Machine-learning estimates, not calculations

tetragonal Sr4As2O(001) with a cubic LiCl(100) overlayer
functional: surrogate r²SCAN+rVV10
ideal work of separation: 0.49 J/m²

Fm-3m Cu(111) on I-42d CuAlSe2(101)
functional: surrogate r²SCAN+rVV10
remark: this method failed a lab check: work of separation
ideal work of separation: 1.32 J/m²

tetragonal SnO2(110) with an orthorhombic PtGe2(101) overlayer
functional: surrogate r²SCAN+rVV10
remark: this method failed a lab check: work of separation
ideal work of separation: 1.37 J/m²

C15 PrMg2(100) with a cubic NbC(100) overlayer
functional: surrogate r²SCAN+rVV10
ideal work of separation: 2.18 J/m²

orthorhombic MoO3(100) with a tetragonal TiAl3(001) overlayer
functional: surrogate r²SCAN+rVV10
remark: this method failed a lab check: work of separation
ideal work of separation: 3.1 J/m²

antifluorite K2S(111) with a tetragonal Cu2HgSiTe4(001) overlayer
functional: surrogate r²SCAN+rVV10
ideal work of separation: 0.47 J/m²

Al(001) on scheelite-structured SrMoO4(001)
functional: surrogate r²SCAN+rVV10
remark: this method failed a lab check: a work of adhesion's change between two substrates
ideal work of separation: 0.58 J/m²

orthorhombic LaFeO3(110) with a rhombohedral Al4C3(0001) overlayer
functional: surrogate r²SCAN+rVV10
ideal work of separation: 1.39 J/m²

kagome CoSn(20-21) with a tetragonal Co2B(101) overlayer
functional: surrogate r²SCAN+rVV10
ideal work of separation: 3.24 J/m²

orthorhombic V2B3(010) with an anti-ThCr2Si2-type Gd2BiO2(103) overlayer
functional: surrogate r²SCAN+rVV10
ideal work of separation: 2.4 J/m²

hexagonal MoN(11-20) with an orthorhombic Cu2GeTe3(121) overlayer
functional: surrogate r²SCAN+rVV10
ideal work of separation: 2.04 J/m²

I4/mcm Nb5Si3(110) on I-4 Ti3Ge(110)
functional: surrogate r²SCAN+rVV10
ideal work of separation: 4.17 J/m²

orthorhombic RuP2(010) with a cubic V3Sb(100) overlayer
functional: surrogate r²SCAN+rVV10
remark: this method failed a lab check: work of separation
ideal work of separation: 3.16 J/m²

tetragonal BiOCl(001) with a defect chalcopyrite ZnAl2Se4(001) overlayer
functional: surrogate r²SCAN+rVV10
ideal work of separation: 0.49 J/m²

tetragonal YSi2(001) with a η′-Cu6Sn5(001) overlayer
functional: surrogate r²SCAN+rVV10
ideal work of separation: 1.92 J/m²

I-42d AgGaTe2(101) on F-43m ScPdSb(110)
functional: surrogate r²SCAN+rVV10
ideal work of separation: 1.2 J/m²

cubic Mg2Sn(111) with a tetragonal PrOI(001) overlayer
functional: surrogate r²SCAN+rVV10
ideal work of separation: 0.27 J/m²

orthorhombic Sr3As4(110) with a cubic SrS(100) overlayer
functional: surrogate r²SCAN+rVV10
ideal work of separation: 0.54 J/m²

Ta(110) on fluorite-structured CdF2(111)
functional: surrogate r²SCAN+rVV10
remark: this method failed a lab check: a work of adhesion's change between two substrates
ideal work of separation: 2.04 J/m²

orthorhombic SrCaGe(100) with a cubic BN(111)A overlayer
functional: surrogate r²SCAN+rVV10
ideal work of separation: 1.81 J/m²

wurtz-stannite Cu2CdSiSe4(010) with a L12 ThRh3(100) overlayer
functional: surrogate r²SCAN+rVV10
remark: this method failed a lab check: work of separation
ideal work of separation: 2.33 J/m²

cubic SrO(100) with a monoclinic Lu2WO6(101) overlayer
functional: surrogate r²SCAN+rVV10
ideal work of separation: 1.51 J/m²

antifluorite K2Te(110) with a hexagonal MoSe2(0001) overlayer
functional: surrogate r²SCAN+rVV10
ideal work of separation: 0.27 J/m²

α-Mg3Sb2(10-11) with a TaN(11-20) (P-62m) overlayer
functional: surrogate r²SCAN+rVV10
remark: this method failed a lab check: work of separation
ideal work of separation: 1.11 J/m²

P63/mmc Mg(10-11) on Fd-3m MgAl2O4(110)
functional: surrogate r²SCAN+rVV10
remark: this method failed a lab check: work of separation
ideal work of separation: 1.27 J/m²

orthorhombic HfSi(001) with a hexagonal Sc5Si3(0001) overlayer
functional: surrogate r²SCAN+rVV10
ideal work of separation: 2.89 J/m²

orthorhombic Zr3AlN(001) with an orthorhombic Ta5B6(010) overlayer
functional: surrogate r²SCAN+rVV10
ideal work of separation: 4.04 J/m²

Ag(001) on calcium hexaboride-structured YB6(111)
functional: surrogate r²SCAN+rVV10
remark: this method has passed no lab check, and failed one on pairs that react
ideal work of separation: 1.45 J/m²

cubic AuZn(110) with an orthorhombic PtSi(101) overlayer
functional: surrogate r²SCAN+rVV10
ideal work of separation: 2.38 J/m²

cubic ZrO2(111) with a monoclinic HfTe3(001) overlayer
functional: surrogate r²SCAN+rVV10
remark: this method failed a lab check: work of separation
ideal work of separation: 0.31 J/m²

face-centered cubic Ag(110) with a Td-WTe2(001) overlayer
functional: surrogate r²SCAN+rVV10
ideal work of separation: 0.87 J/m²

orthorhombic W2C(101) with a tetragonal Nb3Si2(110) overlayer
functional: surrogate r²SCAN+rVV10
ideal work of separation: 4.61 J/m²